Note: every value here is a machine-learned estimate of the named method's result; none was calculated or measured. Some random noise has been added.

With ML-r2SCAN+rVV10, the relaxed separation work (lower of the values for leaving the impurity on the film or on the substrate) for In (101) on rock salt-structured ZrC (110) with 7.5 atoms of C per square nanometre trapped beneath the film (remark: this method has passed no lab check, and failed one on pairs that react) is 0.7 J/m².
Evaluating the relaxed interfacial work of separation for a film of W (110) on Si-terminated 312 MAX-structured Ti$_3$SiC$_2$ (0001) with N at 0.17 monolayer coverage at the interface (remark: not checked against measurements) with ML-r2SCAN gives about 3.6 J/m².
If you need the binding energy of the complex for neutral defects (isolated defects minus complex) for the (H_As–Cl_As) defect complex in zincblende gallium(III) arsenide, ML-HSE06 gives about 1.6 eV.
The ML-HSE06 data give the binding energy (neutral pair from neutral constituents, > 0 is attractive) for Sr on Ge's site next to interstitial Hf in diamond-cubic Ge (Fd-3m) as 2.5 eV.
Applied to the As–Mo complex (As_O–Mo_Ti) in rutile TiO2 (P4_2/mnm), ML-HSE06 gives the binding energy E_b (positive means attraction) for neutral defects as about -0.4 eV.
In this work, the complex binding energy (sum of the two neutral formation energies minus that of the neutral pair) for the Sc_W substitutional defect paired with the Cl-on-Se substitution at nearest-neighbour distance in 1L WSe$_2$ at the ML-HSE06 level is 2.2 eV.
Estimated E<sub>b</sub> (energy cost of separating the pair) for neutral defects for the S<sub>O</sub>–Sb<sub>O</sub> center in cassiterite (SnO<sub>2</sub>) (ML-HSE06): -0.1 eV.
The short answer is that the ML-r2SCAN interfacial segregation energy for the Se-on-Ge substitution at the Ge (001) face beneath a layer of TaC (remark: an idealized interface) is -1.61 eV.
Applied to a nearest-neighbor Ni_Si–Sb_Si pair in 4H-silicon carbide, ML-HSE06 gives the binding energy E_b (neutral pair from neutral constituents, energy cost of separating the pair) as 2.96 eV.
Turning to CuAu (101) in contact with TiSi$_2$ (010) (C49 type) across an interface containing O at 1/3 monolayer coverage (remark: this method has passed no lab check, and failed one on pairs that react), the ML-r2SCAN+rVV10 relaxed interfacial work of separation amounts to 1.8 J/m².
According to ML-HSE06, the total vacancy-dopant binding energy for the vacancy-dopant cluster Si3AlV in diamond-cubic germanium (remark: all defects neutral) equals 1.2 eV.
The short answer is that the ML-HSE06 binding energy (positive if they attract) (between neutral defects) for a defect pair of vanadium at an interstitial site and tungsten at an interstitial site in zincblende Si₀.₅Ge₀.₅ (F4̄3m, cubic, ordered alloy structure) is 0.4 eV.
Going by ML-HSE06, the association energy (neutral defects, positive = bound) for a nitrogen–zinc defect pair (N<sub>i</sub>–Zn<sub>Si</sub>) in zinc blende SiGe (ordered mixed crystal) should be 1.17 eV.
The ML-r2SCAN functional places the relaxed separation work for CuAu (101) on anti-CdI2-structured Nb$_2$C (01$\bar{1}$1) with B at an areal density of 1.9 nm^-2 trapped beneath the film (remark: not checked against measurements) at 2.74 J/m².
